Task: estimate the ML-r2SCAN result for Sr<sub>10</sub>ZnInCu<sub>8</sub> (#10).
Answer: bulk modulus 27 GPa

Task: estimate the ML-r2SCAN result for a (01-1) slab of Li<sub>7</sub>AlNb<sub>2</sub>O<sub>10</sub> (#2).
Answer: ionization potential 6.0 eV

Q: What does ML-r2SCAN+rVV10 with HSE06 band edges give for a cubic HfB<sub>12</sub>(100) contact on orthorhombic Y<sub>3</sub>TaO<sub>7</sub>(110) (remark: this method failed a lab check)?
A: The electron barrier is 1.2 eV.

Q: What does ML-r2SCAN give for ErCr<sub>2</sub>B<sub>6</sub> (#191)?
A: The formation energy is -0.6 eV per atom.

Task: estimate the ML-HSE06 result for Gd2Mo3O12 (P213).
Answer: predicted band gap 5.6 eV

Q: What does ML-r2SCAN with HSE06 band edges give for V on Na's site in RbNaLu2O4 (P63/mmc) (in the growth that favours it most) (remark: further charges may be stable)?
A: The formation energy with Fermi level in mid gap is 1.1 eV.

Task: estimate the ML-r2SCAN+rVV10 result for C<sub>6</sub>H<sub>4</sub>CuNO<sub>2</sub> (#43).
Answer: predicted band gap 1.3 eV

Q: What does ML-r2SCAN+rVV10 give for a-Si-Mg-Ti-O (cation ratio Si:Mg:Ti = 63:33:4) (remark: a learned potential made the glass)?
A: The Young's modulus is 83 GPa.

Task: estimate the ML-r2SCAN+rVV10 result for a bct In(101)/orthorhombic Sb<sub>2</sub>S<sub>3</sub>(101) stack, coincidence cell 3 (remark: this method failed a lab check).
Answer: work of separation 0.5 J/m²

Task: estimate the ML model of a dielectric-dependent hybrid + SOC result for KTaO3/RbNbS3 on BaSn0.5Ge0.5O3(001) (remark: this method failed a lab check).
Answer: hole barrier from the first layer into the second -0.3 eV

Task: estimate the ML-r2SCAN result for Mg5CuZn4 (P4/mmm).
Answer: plasma frequency 7.9 eV

Task: estimate the ML-r2SCAN+rVV10 with HSE06 band edges result for Fm-3m YH2(111) on Fm-3m Li2O(111) (remark: this method failed a lab check).
Answer: electron barrier 3.6 eV

Q: What does ML-r2SCAN give for HfNiGe<sub>2</sub> (#129)?
A: The resistivity at 300 K is 30 μΩ cm.

Q: What does ML-r2SCAN+rVV10 give for the interface between Ba(110) and YF<sub>3</sub>(111) (remark: this method failed a lab check)?
A: The work of separation is 0.7 J/m².

Q: What does ML-r2SCAN give for NbSr on an a-ZrO<sub>2</sub> substrate (remark: a learned potential made the glass; this method failed a lab check)?
A: The effective work function is 3.5 eV.

Task: estimate the ML-r2SCAN+rVV10 result for a (010) slab of Al<sub>2</sub>Si<sub>2</sub>O<sub>7</sub> (#14).
Answer: ionization potential 8.1 eV

Task: estimate the ML-r2SCAN result for Cs2ZnF4 (I4/mmm) (at 300 K).
Answer: isotopically pure lattice thermal conductivity 1.8 W/(m K)

Task: estimate the ML-r2SCAN+rVV10 result for RbLuCdTe<sub>3</sub> (#63).
Answer: hole mass 0.5 m_e

Task: estimate the ML-r2SCAN result for TiPt2 (Pbca).
Answer: shear modulus 81 GPa

Task: estimate the ML-r2SCAN result for Gd<sub>2</sub>O(CN<sub>2</sub>)<sub>2</sub> (#15) (calculated at 300 K).
Answer: isotopically pure lattice thermal conductivity 4 W/(m K)

Q: What does ML-r2SCAN+rVV10 give for amorphous silicon-boron-carbon-oxygen (19 at.% Si, 33 at.% B, 43 at.% C and 5 at.% O, 2.613 g/cm3) (remark: a learned potential made the glass)?
A: The formation energy is 0.0 eV/atom.

Task: estimate the ML-r2SCAN result for amorphous Ta56Ge23Al21 oxide (remark: a learned potential made the glass).
Answer: static dielectric constant 12

Task: estimate the ML-r2SCAN+rVV10 result for a neutral Ag vacancy defect in Rb<sub>2</sub>AgVTe<sub>4</sub> (#70) (at the Ag-rich extreme).
Answer: formation energy 1.0 eV

Task: estimate the ML-r2SCAN with HSE06 band edges result for YGe on SiGe(001) (remark: this method failed a lab check).
Answer: electron barrier 0.5 eV

Q: What does ML-r2SCAN+rVV10 with HSE06 band edges give for a cubic TbHg(100) contact on orthorhombic CaCl<sub>2</sub>(100) (remark: this method failed a lab check; 4f levels left out)?
A: The electron barrier is 1.7 eV.

Q: What does ML-r2SCAN give for Al<sub>2</sub>SeS (#160)?
A: The static dielectric constant is 7.

Task: estimate the ML-GW (G0W0@r2SCAN) result for PbNi<sub>7</sub>B<sub>16</sub>O<sub>32</sub> (#5).
Answer: predicted band gap 4.2 eV

Q: What does ML-r2SCAN give for a dilute Ca solute in Nb (Im-3m)?
A: The heat of solution from its element is 2.3 eV.

Q: What does ML-r2SCAN+D4 give for a (10-11) slab of V<sub>2</sub>N (#162)?
A: The work function is 3.3 eV.

Task: estimate the ML-r2SCAN result for MgTiS2 (Fm-3m).
Answer: formation energy -1.5 eV per atom

Task: estimate the ML-r2SCAN result for a (011) slab of Ca<sub>3</sub>Al<sub>3</sub>Ga<sub>8</sub> (#71).
Answer: surface energy 0.8 J/m²

Q: What does ML-r2SCAN give for a (11-20) slab of Zr<sub>4</sub>NbNi<sub>5</sub>Sn<sub>5</sub> (#160)?
A: The work function is 4.2 eV.